Rough figures, taken from calculations and perturbed at random

Crystal	Symmetry	Case	Functional	Remark	Result
rutile GeO2	P42/mnm	vacancy of Ge next to interstitial H	approximate HSE	the host may rearrange around v_Ge–H_i(+1); the host may rearrange around v_Ge–H_i(0); v_Ge–H_i can rearrange into a lower defect	(+1/0) thermodynamic transition level below the conduction band edge 2.2 eV
wurtzite ZnO	P63mc	Cl on O's site next to F on O's site	approximate HSE	-	pair binding energy (> 0 is attractive) for neutral defects -0.71 eV
zinc-blende InP	F-43m	S on P's site next to Si on In's site	approximate HSE	-	pair binding energy (> 0 is attractive) for (S_P–Si_In)⁺¹ formed from S_P⁺¹ + Si_In⁺¹ + e⁻ -0.46 eV
alpha-quartz SiO2	P3221	Zr on Si's site next to interstitial Na	approximate HSE	-	pair binding energy (> 0 is attractive) for p-type limit, E_F = E_v 0.54 eV
AlN	-	H at an interstitial site adjacent to Sc replacing Al (H_i–Sc_Al)	approximate HSE	-	pair binding energy (> 0 is attractive) for (Sc_Al–H_i)⁺¹ formed from Sc_Al⁰ + H_i⁺¹ 0.21 eV
cubic C	Fd-3m	C self-interstitial adjacent to a Mg substitutional (C_i–Mg_C)	approximate HSE	Mg_C–C_i(0) has rearranged away from the named sites	pair binding energy (> 0 is attractive) for neutral defects 5.24 eV
monoclinic ZrO2	-	F at an interstitial site adjacent to F replacing O (F_i–F_O)	approximate HSE	F_O–F_i can rearrange into a lower defect	(+1/0) thermodynamic transition level above the valence band edge 0.88 eV
GaN	-	N vacancy adjacent to Mg replacing Ga (V_N–Mg_Ga)	approximate HSE	-	(+2/0) thermodynamic transition level below the conduction band edge 2.38 eV
bixbyite Y2O3	-	Si replacing Y adjacent to Al replacing Y (Si_Y–Al_Y)	approximate HSE	-	pair binding energy (> 0 is attractive) for (Al_Y–Si_Y)⁺² formed from Al_Y⁺¹ + Si_Y⁺¹ 0.75 eV
Si	-	N at an interstitial site adjacent to a Sn substitutional (N_i–Sn_Si)	approximate HSE	-	pair binding energy (> 0 is attractive) for E_F = E_v + E_g/2 0.82 eV
o-HfO2	Pca2_1	Ta replacing Hf adjacent to Al replacing Hf (Ta_Hf–Al_Hf)	approximate HSE	some electrons of Al_Hf–Ta_Hf(-5) may be the host's own; Al_Hf–Ta_Hf(-5) may not be converged; some electrons of Ta_Hf(-4) may be the host's own	pair binding energy (> 0 is attractive) for (Al_Hf–Ta_Hf)⁻⁵ formed from Al_Hf⁻¹ + Ta_Hf⁻⁴ -0.39 eV
monoclinic ordered Hf0.5Zr0.5O2	Pc	Al replacing Zr adjacent to Al replacing Hf (Al_Zr–Al_Hf), ordered alloy phase	approximate HSE	the host may rearrange around Al_Hf–Al_Zr(0)	pair binding energy (> 0 is attractive) for neutral defects 1.32 eV
MgO	-	interstitial In diffusion, 3+ charge state	approximate HSE	In r2SCAN a form with the displaced host atom further from the guest, or the host further rearranged, lies up to 0.9 eV below the lowest compact form	ΔE_m for 3D migration 1.28 eV
monoclinic Ga2O3	C2/m	C–vacancy pair moving on the O sublattice, β-phase, neutral charge state	approximate r²SCAN	-	migration barrier E_m in the [0 1 0] direction 3.03 eV
tetragonal TiO2	P4_2/mnm	interstitial Ru diffusion, rutile, 4+ charge state, unpaired electrons: 2	approximate r²SCAN	r2SCAN's barrier changed by -0.53 eV from the smaller supercell to the larger, so it may not be converged in the cell's size	2D migration barrier in the (0 0 1) plane 2.68 eV
antiferrodistortive SrTiO3	-	O vacancy adjacent to Nb replacing Ti (V_O–Nb_Ti)	approximate HSE	sensitive to the host's soft mode; the perfect host can distort, which the reference lacks	pair binding energy (> 0 is attractive) for n-type limit, E_F = E_c -0.94 eV